Within ML-DFT (r2SCAN), Y$_{2}$Pd$_{3}$ZnAs$_{4}$ in P$\bar{4}$m2 is found to have a 550 nm reflectance of 49 %.
Within ML-DFT (r2SCAN), LaCu$_{2}$Si$_{3}$ in I4/mmm is found to have a 550 nm reflectance of 52 %.
Within ML-DFT (r2SCAN), Fe$_{8}$Ni$_{3}$Ge$_{4}$Rh$_{3}$ in P$\bar{1}$ is found to have a 550 nm reflectance of 55 %.
Zr$_{4}$SbS$_{2}$P in P$\bar{6}$m2 was studied in ML-DFT (r2SCAN), where its 550 nm reflectance equals 52 %.
Pd3S in Pmmn was studied in ML-DFT (r2SCAN), where its 550 nm reflectance equals 50 %.
Within ML-DFT (r2SCAN), Hf2Ge3C4 in P-3m1 is found to have a 550 nm reflectance of 39 %.
Within ML-DFT (r2SCAN), Li$_{5}$Nd$_{2}$Gd$_{3}$Cu$_{5}$Rh$_{5}$ in Cmm2 is found to have a 550 nm reflectance of 55 %.
Within ML-DFT (r2SCAN), Fe30Ge3As7Au7C14 in I4mm is found to have a 550 nm reflectance of 51 %.